Surrogate-model predictions for known or invented materials (not calculations)

Crystal  Space group  Functional  Ideal solar cell efficiency for a 0.5 μm thick absorber with direct absorption only [%]
Ca2Sn3O8  R-3m  ML-r2SCAN shifted to the HSE06 gap  0
PaPbTl2Br8  P2/m, monoclinic  ML-r2SCAN+rVV10 shifted to the HSE06 gap  1
Al4CdAs4S  R3m, rhombohedral  ML-r2SCAN shifted to the HSE06 gap  9
CrK2RbH6  Fm-3m, cubic  ML-r2SCAN shifted to the HSE06 gap  0
Ru2CeCa3O9  P6_3/mmc, hexagonal  ML-r2SCAN shifted to the HSE06 gap  28
RbCrP2Se3S4  C2  ML-r2SCAN+rVV10 shifted to the HSE06 gap  7
SnKF3  Pnma, orthorhombic  ML-r2SCAN shifted to the HSE06 gap  0
SrSn(AsO4)2  C2/m  ML-r2SCAN shifted to the HSE06 gap  0
VZn2ScO6  R3, rhombohedral  ML-r2SCAN+U shifted to the HSE06 gap  2
Nb7BiO19  P-6c2, hexagonal  ML-r2SCAN shifted to the HSE06 gap  0
Al4Sc2Ba6O15  C2, monoclinic  ML-r2SCAN shifted to the HSE06 gap  0
Ac4I9Cl3  C2221  ML-r2SCAN+rVV10 shifted to the HSE06 gap  0